Formula & Symmetry & Functional & Shear modulus [GPa] \\
\hline
Cu1 Zr3 & Pm$\bar{3}$n & ML-r2SCAN & 41 \\